Calculated results with some random noise added

theta-Al2O3 (space group C2/m), N on O's site next to a vacancy of O
functional: approximate HSE06
remark: a lower state of N_O–v_O(+2) may be missing
E(+3/+2) − E_VBM: 0.55 eV